intermetallic Y5Rh4Zn [P4/mmm, No. 123]; ML-PBEsol; bulk resistivity at room temperature: 14.7 μΩ·cm
Pt3B2 (platinum boride) [R-3c, No. 167]; ML-r²SCAN; bulk resistivity at room temperature: 9.9 μΩ·cm
TiVPt6S5 [I-4m2]; ML-PBEsol; bulk resistivity at room temperature: 64 μΩ·cm
Hf3B2Te [P6_3/mmc, No. 194]; ML-r²SCAN; bulk resistivity at room temperature: 31.7 μΩ·cm
intermetallic Al9Pd2Pt3Au4 [P4/mmm, No. 123]; ML-r²SCAN; bulk resistivity at room temperature: 12.2 μΩ·cm
Nb4C3 (niobium carbide) [C2/m, No. 12]; ML-r²SCAN; bulk resistivity at room temperature: 39.5 μΩ·cm
CaCuPt4 [P-6m2]; ML-r²SCAN; bulk resistivity at room temperature: 18.1 μΩ·cm
Ni3Si (nickel silicide) [Imm2, No. 44]; ML-r²SCAN; bulk resistivity at room temperature: 13.6 μΩ·cm